ML estimates for materials that may not exist (not simulated directly)

According to ML-r2SCAN+U+rVV10 shifted to the HSE06 gap, In2CdF8 (Pnnm, orthorhombic) has a double refraction for 589 nm light of 0.0161. At the ML-r2SCAN+rVV10 shifted to the HSE06 gap level, PbF4 (I4/mmm, tetragonal) shows a double refraction for 589 nm light of 0.099. At the ML-r2SCAN+rVV10 shifted to the HSE06 gap level, RbCr4Ni5Se10 (P-3m1, trigonal) shows a double refraction for 589 nm light of 0.53. According to ML-r2SCAN+rVV10 shifted to the HSE06 gap, NbH3P4NaO2 (P21/c, monoclinic) has a double refraction for 589 nm light of 0.44. According to ML-r2SCAN+U shifted to the HSE06 gap, Li3Ga2CrO6 (C2/m, monoclinic) has a double refraction for 589 nm light of 0.067. According to ML-r2SCAN+U+rVV10 shifted to the HSE06 gap, (YH4)2VOF4 (Pna21) has a double refraction for 589 nm light of 0.039. According to ML-r2SCAN+rVV10 shifted to the HSE06 gap, Ce2PI3 (Cm) has a double refraction for 589 nm light of 0.187. At the ML-r2SCAN shifted to the HSE06 gap level, Cr2Ni(CN)4 (Pnnm, orthorhombic) shows a double refraction for 589 nm light of 0.49. According to ML-r2SCAN+rVV10 shifted to the HSE06 gap, CaYInTe2S (Cmcm, orthorhombic) has a double refraction for 589 nm light of 0.32. According to ML-r2SCAN shifted to the HSE06 gap, Sr2Cu3AgSe4 (P-3m1, trigonal) has a double refraction for 589 nm light of 0.140. At the ML-r2SCAN shifted to the HSE06 gap level, MnAlSi11Ge6 (I4mm, tetragonal) shows a double refraction for 589 nm light of 0.26. According to ML-r2SCAN+rVV10 shifted to the HSE06 gap, Sn16H26Cl2N4O4Co (P-1, triclinic) has a double refraction for 589 nm light of 0.222. At the ML-r2SCAN shifted to the HSE06 gap level, LiAc2OsO6 (I-42m, tetragonal) shows a double refraction for 589 nm light of 0.070. According to ML-r2SCAN shifted to the HSE06 gap, double perovskite Ca2AlNbO6 has a double refraction for 589 nm light of 0.0129. At the ML-r2SCAN+rVV10 shifted to the HSE06 gap level, Rb2CdSiSe4 (Fddd, orthorhombic) shows a double refraction for 589 nm light of 0.113. According to ML-r2SCAN+rVV10 shifted to the HSE06 gap, NaLaBr6 (R-3, rhombohedral) has a double refraction for 589 nm light of 0.44. According to ML-r2SCAN+rVV10 shifted to the HSE06 gap, AcLaSe2Br2 (C2/m, monoclinic) has a double refraction for 589 nm light of 0.121. According to ML-r2SCAN+rVV10 shifted to the HSE06 gap, Hf7RuI12 (Pbca) has a double refraction for 589 nm light of 0.29. At the ML-r2SCAN shifted to the HSE06 gap level, Rb2InPu3O12 (C2/m, monoclinic) shows a double refraction for 589 nm light of 0.26. At the ML-r2SCAN shifted to the HSE06 gap level, SrAuScSe3 (P-31m) shows a double refraction for 589 nm light of 0.33. At the ML-r2SCAN+U shifted to the HSE06 gap level, Ca3V5Ge9B12O42 (P-1, triclinic) shows a double refraction for 589 nm light of 0.29. According to ML-r2SCAN+rVV10 shifted to the HSE06 gap, Ba2SSe (Pmmn, orthorhombic) has a double refraction for 589 nm light of 0.0040. At the ML-r2SCAN shifted to the HSE06 gap + spin-orbit coupling level, PbGeS2 (Pmc21, orthorhombic) shows a double refraction for 589 nm light of 0.50. At the ML-r2SCAN shifted to the HSE06 gap level, InAlTeSe (P3221, trigonal) shows a double refraction for 589 nm light of 0.28.